A fitted model's guesses for real and hypothetical materials (not calculations):

We ran an ML model of the study of adsorption in HSE06+D4 (starting from r2SCAN's structures) on the (111) surface of Ti2Al3Mo3C7 (P4/mmm) and found that its adsorption energy of Cl by HSE06+D4 is -2.0 eV.
When the (210) CaAg surface (Pm-3m) is calculated with ML-RPBE, the adsorption energy of OH by RPBE is -1.8 eV.
We ran ML-RPBE on the (001) surface of La3Ru4Bi (P4/mmm) and found that its adsorption energy of H by RPBE is -0.5 eV.
We ran ML-r²SCAN on the (100) CaCu4Al8 surface (I4/mmm) and found that its adsorption energy of H by r2SCAN is -0.6 eV.
When the (10-10) CaK5 surface (P6/mmm) is calculated with ML-BEEF-vdW, on RPBE's structures, the adsorption energy of OH by BEEF-vdW is -1.7 eV.
When the (0001) surface of Y3Ru2Hg (P-3m1) is calculated with ML-RPBE, the adsorption energy of CO by RPBE is -2.0 eV.
We ran ML-RPBE on the (001) CrWMn4 surface (Pmma) and found that its adsorption energy of H by RPBE is -0.6 eV.
When the (0001) CaY2S4 surface (R-3m) is calculated with an ML model of the study of adsorption in HSE06 (starting from r2SCAN's structures), the adsorption energy of O by HSE06 is 2.5 eV.
When the (100) ZnHgSn2P4 surface (I-4) is calculated with an ML model of the study of adsorption in HSE06 (starting from r2SCAN's structures), the adsorption energy of CO by HSE06 is -0.4 eV.
When the (111) La2MgC4 surface (P4/mbm) is calculated with an ML model of the study of adsorption in HSE06+D4 (starting from r2SCAN's structures), the adsorption energy of N by HSE06+D4 is -1.2 eV.
We ran an ML model of the study of adsorption in HSE06 (starting from r2SCAN+rVV10's structures) on the (3-1-24) Y4Fe3Co3Si5Ge surface (R-3) and found that its adsorption energy of H by HSE06 is -0.9 eV.
When the (0001) Pt5In surface (P-3m1) is calculated with an ML model of the study of adsorption in HSE06+D4 (starting from r2SCAN's structures), the adsorption energy of CO by HSE06+D4 is -1.9 eV.
We ran an ML model of the study of adsorption in HSE06 (starting from r2SCAN's structures) on the (110) surface of TiPdP (I4mm) and found that its adsorption energy of H by HSE06 is -0.4 eV.
When the (110) surface of Fe3AuO (Cmcm) is calculated with an ML model of the study of adsorption in HSE06+D4 (starting from r2SCAN's structures), the adsorption energy of CH3 by HSE06+D4 is 0.3 eV.
When the (112) Fe4Si3Ni2Rh3 surface (P-42m) is calculated with ML-RPBE, the adsorption energy of N by RPBE is -0.2 eV.
We ran ML-BEEF-vdW, on RPBE's structures on the (011) RhPd4Pt3 surface (Pmm2) and found that its adsorption energy of H by BEEF-vdW is -0.4 eV.
We ran an ML model of the study of adsorption in HSE06 (starting from r2SCAN's structures) on the (010) CuV2Si6 surface (Immm) and found that its adsorption energy of S by HSE06 is -1.5 eV.
We ran ML-RPBE on the (001) SrMgAg2 surface (Pmma) and found that its adsorption energy of H by RPBE is -0.2 eV.
We ran ML-RPBE on the (100) LiGa3O4 surface (Pm-3m) and found that its adsorption energy of O by RPBE is 1.4 eV.
When the (0001) KTiW2Si6Cu12 surface (P-62m) is calculated with ML-r²SCAN, the adsorption energy of S by r2SCAN is -1.3 eV.
We ran an ML model of the study of adsorption in HSE06+D4 (starting from r2SCAN's structures) on the (11-24) Cu6InGe surface (P-6m2) and found that its adsorption energy of O by HSE06+D4 is 0.8 eV.
We ran an ML model of the study of adsorption in HSE06 (starting from r2SCAN+rVV10's structures) on the (010) ZnAlAsSe surface (Pca2_1) and found that its adsorption energy of CO by HSE06 is -0.2 eV.
We ran an ML model of the study of adsorption in HSE06+D4 (starting from r2SCAN's structures) on the (001) surface of PaO(BO3) (Pmma) and found that its adsorption energy of H by HSE06+D4 is 0.5 eV.
When the (0001) Pd3Zn3Al surface (R-3m) is calculated with ML-r²SCAN, the adsorption energy of H2O by r2SCAN is -0.6 eV.
We ran ML-RPBE on the (100) Mg2GeSiP4 surface (I-4) and found that its adsorption energy of O by RPBE is -1.0 eV.
We ran ML-r²SCAN on the (21-30) Hf3SiC2 surface (P6_3/mmc) and found that its adsorption energy of HCOO by r2SCAN is -3.6 eV.
We ran ML-RPBE on the (131) TaPtTe5 surface (Cmcm) and found that its adsorption energy of S by RPBE is 0.3 eV.
We ran ML-RPBE on the (001) BaFe2Si2 surface (I4/mmm) and found that its adsorption energy of O by RPBE is -1.0 eV.
When the (10-10) Hf3Cu4Ge2 surface (P-62m) is calculated with an ML model of the study of adsorption in HSE06 (starting from r2SCAN's structures), the adsorption energy of H by HSE06 is -1.2 eV.
We ran an ML model of the study of adsorption in HSE06 (starting from r2SCAN's structures) on the (001) Fe7Al3 surface (C2/m) and found that its adsorption energy of H by HSE06 is -0.6 eV.
When the (100) surface of TlBiPa2O8 (I-4) is calculated with ML-RPBE, the adsorption energy of H by RPBE is -1.1 eV.
We ran ML-RPBE on the (51-2) surface of La2FeCo2 (C2/m) and found that its adsorption energy of O by RPBE is -2.3 eV.